Estimates from a network trained on simulations for possibly hypothetical materials (not calculations)

CaSn₃S₄ (space group Cm); ML-r²SCAN+rVV10; ΔEf: -0.93 eV/atom
SrLaMg₂ (space group P4/mmm); ML-r2SCAN meta-GGA; ΔEf: -0.06 eV/atom